None of the values below was calculated or measured; each is a machine-learned estimate of what the named method would yield. Some random noise has been added.

With exchange and correlation described by ML-estimated r2SCAN, the interfacial work of separation for the Al(111)/AlN(10-10) (wurtzite structure) boundary decorated with 4.9e14 S atoms per square centimetre (remark: not checked against measurements) is 1.4 J/m².
Here the separation energy per unit area (after relaxation, impurity kept on the side that minimizes the energy) for Ag(001) on TeO2(101) (paratellurite structure) with Mg impurities at 3.5e14 cm⁻² where the two meet (remark: this method failed a lab check: a work of adhesion's change between two substrates) is given by ML-estimated r2SCAN+rVV10 as about 0.6 J/m2.
The work of adhesion (energy per area to part the interface into relaxed surfaces, leaving the impurity where the energy is lower) obtained with ML-estimated r2SCAN+rVV10 for Ag(111) bonded to Ti-ended Ti5Si3(10-11) (Mn5Si3 structure) with 0.18 ML of O in between (remark: this method has passed no lab check, and failed one on pairs that react) is 2.0 J/m2.
The relaxed work of separation obtained with ML-estimated r2SCAN+rVV10 for Bi(0001)/A-type sesquioxide-type La2O3(0001) with Cl impurities at 1.0e15 cm⁻² between film and substrate (remark: this method failed a lab check: a work of adhesion's change between two substrates) is about 0.6 J/m².
When the Nb(110)/Ta-ended CuAl2-type Ta2B(001) interface with F at a coverage of 2/3 ML (remark: this method has passed no lab check, and failed one on pairs that react) is treated with ML-estimated r2SCAN+rVV10, the relaxed interfacial work of separation is 1.6 J/m².
